Estimated by a model fitted to DFT

1. monoclinic ZrO2 (P21/c), As on O's site next to C on Zr's site: surrogate HSE (remark: shallow levels aren't counted) transition level below conduction band (-3/-5) 0.06 eV